{"compound": "B1 Ba4 Mn3 O10", "space_group": "Amm2, #38", "system": "absolute temperature 300 K", "method": "ML-r2SCAN+U", "volumetric heat capacity at constant volume [MJ/(m³ K)]": 2.4}
{"compound": "Mg1 O3 Ra2", "space_group": "C2/c, #15", "system": "absolute temperature 300 K", "method": "ML-r²SCAN", "volumetric heat capacity at constant volume [MJ/(m³ K)]": 1.9}
{"compound": "B2 O5 Ti1", "space_group": "Cmmm, #65", "system": "absolute temperature 300 K", "method": "ML-r²SCAN", "volumetric heat capacity at constant volume [MJ/(m³ K)]": 2.6}
{"compound": "Al1 As2 Ga1 Ge1 Sn1", "space_group": "P3m1, #156", "system": "absolute temperature 300 K", "method": "ML-r2SCAN+rVV10", "volumetric heat capacity at constant volume [MJ/(m³ K)]": 1.6}
{"compound": "Ba2 O1 Sb2 Zn2", "space_group": "P6_3/mmc, #194", "system": "absolute temperature 300 K", "method": "ML-r²SCAN", "volumetric heat capacity at constant volume [MJ/(m³ K)]": 1.5}
{"compound": "Ba2Si3O8", "space_group": "P21", "system": "at 300 K", "method": "ML-r²SCAN", "volumetric heat capacity at constant volume [MJ/(m³ K)]": 1.8}
{"compound": "CuFeSc4Se4S4", "space_group": "F-43m", "system": "at 300 K", "method": "ML-r²SCAN", "volumetric heat capacity at constant volume [MJ/(m³ K)]": 1.8}
{"compound": "O12 P3 Pa1 Zr1", "space_group": "R3c, #161", "system": "absolute temperature 300 K", "method": "ML-r²SCAN", "volumetric heat capacity at constant volume [MJ/(m³ K)]": 1.7}
{"compound": "K3GdTm2O6", "space_group": "R-3m", "system": "at 300 K", "method": "ML-r2SCAN+rVV10", "volumetric heat capacity at constant volume [MJ/(m³ K)]": 2.3}
{"compound": "Ga3 S6 Sc1", "space_group": "P-31c, #163", "system": "absolute temperature 300 K", "method": "ML-r²SCAN", "volumetric heat capacity at constant volume [MJ/(m³ K)]": 1.6}
{"compound": "Nb1 O6 Pr1 Sr2", "space_group": "P2_1/c, #14", "system": "absolute temperature 300 K", "method": "ML-r²SCAN", "volumetric heat capacity at constant volume [MJ/(m³ K)]": 2.3}
{"compound": "C8H10N4OS2", "space_group": "P2_1, #4", "system": "absolute temperature 300 K", "method": "ML-r²SCAN", "volumetric heat capacity at constant volume [MJ/(m³ K)]": 1.7}
{"compound": "P3 Ru1", "space_group": "P-1, #2", "system": "absolute temperature 300 K", "method": "ML-r²SCAN", "volumetric heat capacity at constant volume [MJ/(m³ K)]": 2.2}
{"compound": "Ca4 O10 Zr3", "space_group": "I4/mmm, #139", "system": "absolute temperature 300 K", "method": "ML-r²SCAN", "volumetric heat capacity at constant volume [MJ/(m³ K)]": 2.4}
{"compound": "Be2MnSn2O8", "space_group": "C2/m", "system": "at 300 K", "method": "ML-r2SCAN+U", "volumetric heat capacity at constant volume [MJ/(m³ K)]": 2.7}
{"compound": "RbPrS2", "space_group": "R-3m", "system": "at 300 K", "method": "ML-r2SCAN+rVV10", "volumetric heat capacity at constant volume [MJ/(m³ K)]": 1.3}
{"compound": "Mg1 N1 P1 Si1", "space_group": "Cc, #9", "system": "absolute temperature 300 K", "method": "ML-r2SCAN+rVV10", "volumetric heat capacity at constant volume [MJ/(m³ K)]": 2.0}
{"compound": "Hg1 Sr1 Te2", "space_group": "I-42d, #122", "system": "absolute temperature 300 K", "method": "ML-r²SCAN", "volumetric heat capacity at constant volume [MJ/(m³ K)]": 1.0}
{"compound": "Cr2 O6 Te1", "space_group": "P4_2/mnm, #136", "system": "absolute temperature 300 K", "method": "ML-r2SCAN+U", "volumetric heat capacity at constant volume [MJ/(m³ K)]": 2.8}
{"compound": "Be1 Mo1 O4 Sn1", "space_group": "P1, #1", "system": "absolute temperature 300 K", "method": "ML-r2SCAN+U", "volumetric heat capacity at constant volume [MJ/(m³ K)]": 2.5}
{"compound": "Ba1 Mo2 O14 Te4", "space_group": "C2/c, #15", "system": "absolute temperature 300 K", "method": "ML-r2SCAN+U", "volumetric heat capacity at constant volume [MJ/(m³ K)]": 2.0}
{"compound": "Be2 O3 S3 Zn4", "space_group": "Pca2_1, #29", "system": "absolute temperature 300 K", "method": "ML-r²SCAN", "volumetric heat capacity at constant volume [MJ/(m³ K)]": 2.4}
{"compound": "K1 Na1 O5 Th2", "space_group": "P2_1/c, #14", "system": "absolute temperature 300 K", "method": "ML-r²SCAN", "volumetric heat capacity at constant volume [MJ/(m³ K)]": 2.2}
{"compound": "EuFeOS", "space_group": "P63mc", "system": "at 300 K", "method": "ML-r²SCAN", "volumetric heat capacity at constant volume [MJ/(m³ K)]": 2.0}